Estimates, from a fitted model

Columns: ML-estimated elastic constant c11 [GPa]; ML-estimated linear thermal expansion coefficient [10⁻⁶/K]; ML-estimated melting point [K]; ML-estimated bulk modulus [gigapascals]
CdAl3 | 99 22 800 68
GeP2S6 (R3, #146) | 34.8 19 720 16
KCsCl2 | 37.9 40 920 17
Hf6Zn7Al16 (Fm-3m, #225) | 190 13 1400 100
Co0.98Mg0.02CO3 | 253 12 1300 130
Sb0.8Au0.2Br | 27.3 27 540 19
RhSi2 | 219 9 1600 180
Ti0.81V0.19 | 144 9 1600 100